Estimated by a model fitted to DFT

Im-3m V(110) on Ama2 Sr2GeSe4(100) | ML-estimated r2SCAN+rVV10 (remark: this method failed a lab check: work of separation) | work of separation per unit area: 2.3 J/m²
rhenium(0001) in contact with Ta-terminated ditantalum nitride (10−11) (ε-Fe2N structure) | ML-estimated r2SCAN+rVV10 (remark: this method has passed no lab check, and failed one on pairs that react) | interface separation energy: 5 J/m²
cubic niobium(110)/cubic YAG(110) stack | ML-estimated r2SCAN+rVV10 (remark: this method failed a lab check: work of separation) | work of separation per unit area: 2.1 J/m²
tetragonal titanium trialuminide (001)/cubic lead titanate (110) stack | ML-estimated r2SCAN+rVV10 (remark: this method failed a lab check: work of separation) | work of separation per unit area: 2.2 J/m²
cubic calcium selenide (100)/rhombohedral cesium germanium iodide (11-20) stack | ML-estimated r2SCAN+rVV10 | work of separation per unit area: 0.2 J/m²
cubic aluminum arsenide (110)/hexagonal InGaO3(0001) stack | ML-estimated r2SCAN+rVV10 | work of separation per unit area: 1.9 J/m²
cubic lanthanum monosulfide (100)/trigonal BaMg2Sb2(0001) stack | ML-estimated r2SCAN+rVV10 (remark: this method failed a lab check: work of separation) | work of separation per unit area: 1 J/m²
thallium(0001) in contact with TiSi-terminated pentatitanium trisilicide (0001) (Mn5Si3 structure) | ML-estimated r2SCAN+rVV10 (remark: this method has passed no lab check, and failed one on pairs that react) | interface separation energy: 1.4 J/m²
tetragonal tungsten disilicide (110)/cubic LaZn(110) stack | ML-estimated r2SCAN+rVV10 | work of separation per unit area: 2.9 J/m²
tetragonal barium molybdate (101)/hexagonal tungsten disulfide (0001) stack | ML-estimated r2SCAN+rVV10 | work of separation per unit area: 0.3 J/m²
monoclinic LSO(10-1)/cubic sodium bromide (110) stack | ML-estimated r2SCAN+rVV10 | work of separation per unit area: 0.6 J/m²
Ibam Ba2ZnAs2(010) on P213 RuGe(100) | ML-estimated r2SCAN+rVV10 | work of separation per unit area: 1.9 J/m²
tetragonal NbRu(110)/hexagonal vanadium aluminum carbide (10-10) stack | ML-estimated r2SCAN+rVV10 | work of separation per unit area: 3.1 J/m²
cubic ScRh3(100)/cubic barium fluoride (111) stack | ML-estimated r2SCAN+rVV10 (remark: this method failed a lab check: work of separation) | work of separation per unit area: 0.9 J/m²
cubic cobalt aluminide (100)/tetragonal TaMoN(001) stack | ML-estimated r2SCAN+rVV10 | work of separation per unit area: 3.7 J/m²
I4/mcm CuAl2(211) on R32 Ni3S2(21-31) | ML-estimated r2SCAN+rVV10 | work of separation per unit area: 1.7 J/m²
cubic indium monotelluride (110)/cubic zinc telluride (100) stack | ML-estimated r2SCAN+rVV10 (remark: this method failed a lab check: work of separation) | work of separation per unit area: 0.6 J/m²
orthorhombic SrNbO3(010)/orthorhombic magnesium tetraboride (001) stack | ML-estimated r2SCAN+rVV10 (remark: this method failed a lab check: work of separation) | work of separation per unit area: 2.2 J/m²
Pa-3 PdSb2(111) on P-3m1 SrMg2Sb2(0001) | ML-estimated r2SCAN+rVV10 (remark: this method failed a lab check: work of separation) | work of separation per unit area: 1.6 J/m²
P6222 NbGe2(10-10) on Fm-3m Ir(100) | ML-estimated r2SCAN+rVV10 | work of separation per unit area: 4.5 J/m²
hexagonal beryllium(0001)/tetragonal ruthenium dioxide (101) stack | ML-estimated r2SCAN+rVV10 | work of separation per unit area: 4.1 J/m²
cubic ScPt(110)/hexagonal Ti2GaC(10-10) stack | ML-estimated r2SCAN+rVV10 | work of separation per unit area: 1.8 J/m²
rhombohedral aluminum fluoride (01-12)/cubic potassium chloride (100) stack | ML-estimated r2SCAN+rVV10 | work of separation per unit area: 0.3 J/m²
cubic rhodium(110)/cubic VTc(111) stack | ML-estimated r2SCAN+rVV10 | work of separation per unit area: 6.1 J/m²
orthorhombic zinc monoantimonide (100)/cubic sodium chloride (100) stack | ML-estimated r2SCAN+rVV10 | work of separation per unit area: 0.2 J/m²
Pb(001) on SrO-ended SrTiO3(001) (cubic perovskite structure) | ML-estimated r2SCAN+rVV10 (remark: this method failed a lab check: a work of adhesion's change between two substrates) | interface separation energy: 0.4 J/m²
cubic Li2AgSb(100)/cubic tin telluride (100) stack | ML-estimated r2SCAN+rVV10 | work of separation per unit area: 1 J/m²
cubic lanthanum tristannide (110)/cubic rhodium silicide (110) stack | ML-estimated r2SCAN+rVV10 | work of separation per unit area: 2.2 J/m²
cubic palladium(110)/cubic PaAs(100) stack | ML-estimated r2SCAN+rVV10 | work of separation per unit area: 4.1 J/m²
cubic iridium(110)/cubic zirconium nitride (100) stack | ML-estimated r2SCAN+rVV10 | work of separation per unit area: 3.7 J/m²
P4/mmm MnGa(001) on P21/c Ca3WO6(010) | ML-estimated r2SCAN+rVV10 (remark: this method failed a lab check: work of separation) | work of separation per unit area: 1.8 J/m²
orthorhombic cobalt digermanide (110)/tetragonal tin(110) stack | ML-estimated r2SCAN+rVV10 | work of separation per unit area: 2.1 J/m²